Machine-learning estimates, not calculations

When WO₃(001) covered by YIr₂(100) is calculated with ML-predicted r²SCAN+rVV10 (remark: this method failed a lab check: work of separation), the work of interfacial separation is 2.76 J/m2.

We ran ML-predicted r²SCAN+rVV10 on BaNiO₃(101̄0) covered by Ti₂O(011̄1) (remark: this method failed a lab check: work of separation) and found that its work of interfacial separation is 3.59 J/m2.